Q: What does ML-r2SCAN with HSE06 band edges give for a La vacancy in La3CuGeO7 (P6_3) (at the defect's most favorable μ limit) (remark: further charges may be stable)?
A: The E_form (E_F at midgap) is 0.63 eV.

Task: estimate the ML-r2SCAN+rVV10 with HSE06 band edges result for a Mg-for-Al substitution in ZnAlSbTe (R3m) (at the defect's most favorable μ limit) (remark: further charges may be stable).
Answer: E_form (E_F at midgap) 0.43 eV

Q: What does ML-r2SCAN with HSE06 band edges give for a Mg vacancy in BaMg5As4 (P-3m1) (at the defect's most favorable μ limit) (remark: further charges may be stable)?
A: The E_form (E_F at midgap) is 0.80 eV.

Task: estimate the ML-r2SCAN with HSE06 band edges result for a Ca self-interstitial in calcium metastannate (R3c) (at the defect's most favorable μ limit) (remark: further charges may be stable).
Answer: E_form (E_F at midgap) 2.01 eV

Task: estimate the ML-r2SCAN with HSE06 band edges result for a Si-for-O substitution in Sr6Y2Al4O15 (C2) (at the defect's most favorable μ limit) (remark: further charges may be stable).
Answer: E_form (E_F at midgap) 2.96 eV

Q: What does ML-r2SCAN+rVV10 with HSE06 band edges give for a Mg vacancy in ordered Hg0.5Mg0.5Se (P-4m2) (at the defect's most favorable μ limit) (remark: further charges may be stable)?
A: The E_form (E_F at midgap) is 1.65 eV.

Task: estimate the ML-r2SCAN with HSE06 band edges result for a H interstitial in samarium(III) oxyiodide (P4/nmm) (at the defect's most favorable μ limit) (remark: further charges may be stable).
Answer: E_form (E_F at midgap) 2.01 eV

Task: estimate the ML-r2SCAN with HSE06 band edges result for Si on Ga's site in ScGa3N4 (Cm) (in the growth that favours it most) (remark: further charges may be stable).
Answer: E_form (E_F at midgap) -0.81 eV

Task: estimate the ML-r2SCAN with HSE06 band edges result for a N-for-S substitution in BaLa2ZnS5 (I4/mcm) (at the defect's most favorable μ limit) (remark: further charges may be stable).
Answer: E_form (E_F at midgap) 2.26 eV

Q: What does ML-r2SCAN with HSE06 band edges give for a Li-for-Mg substitution in MgV2F6 (C2/m) (at the defect's most favorable μ limit) (remark: further charges may be stable)?
A: The E_form (E_F at midgap) is -0.83 eV.

Q: What does ML-r2SCAN with HSE06 band edges give for an Al self-interstitial in andalusite (Al2SiO5) (at the defect's most favorable μ limit) (remark: further charges may be stable)?
A: The E_form (E_F at midgap) is 2.43 eV.

Q: What does an ML model of the study of a defect (r2SCAN, against HSE06's band edges) give for an Ag interstitial in calcium zirconium trioxide (Pnma) (remark: further charges may be stable)?
A: The defect formation energy for a midgap Fermi level, minimized over the allowed atomic chemical potentials is 4.44 eV.